Estimated by a model fitted to DFT

Calculations on Pnnm FeAs2(101) on F-43m CdS(100) with ML-r²SCAN+rVV10 yield an interface separation energy of 1.3 J/m2. With ML-r²SCAN+rVV10, we obtain for hexagonal ZrB$_2$ (11$\bar{2}$0) on 413 MAX phase AlTi$_4$N$_3$ (0001) an interface separation energy of 4.5 J/m2.